Output of a DFT surrogate for possibly hypothetical materials

With ML-r2SCAN on a learned potential's paths, we obtain for Ca vacancy migration in calcium strontium tantalum oxide (Ca3SrTa2O9) in P63/mmc (ion charge: 2, path: the easiest) an Em of 1.44 eV.
With ML-r2SCAN meta-GGA, we obtain for melt-quenched amorphous Ti16.6Zn11.9Nb7.6O64 (remark: a learned potential made the glass) an εs of 24.7.
With ML-r2SCAN meta-GGA, we obtain for Mg in Ag at 400 K a grain boundary segregation free energy of -0.16 eV.
With ML-r2SCAN+rVV10 with HSE06 band edges, we obtain for an Ia-3 Tm2O3(110)/Pnma CaTiO3(010) junction, lattice match 4 (remark: 4f levels left out) a band offset VBM(Tm2O3) − VBM(CaTiO3) of -0.07 eV.
With ML-r2SCAN meta-GGA, we obtain for Ni3Nb(PO4)4 in Pm a shear modulus of 51 GPa.
Calculations on the Co(0001)/WSSe monolayer (S side down) junction with ML-r2SCAN+rVV10 yield an unrelaxed work of separation W_sep of 1.12 J m-2.
Calculations on the (11-20) ordered Sc4.5In1.5N surface in P-3m1 with ML-r2SCAN meta-GGA yield an electron work function of 3.16 eV.
Calculations on ZrVO3N in Pca21 with ML-HSE06 hybrid DFT yield an ion-clamped dielectric constant of 6.68.